ML estimates for real and hypothetical materials (not simulated directly).

ML-r²SCAN run on Sr2Tl2Cr3Ge3BrO12 (R3m) finished: Debye temperature of the mean phonon frequency = 629 K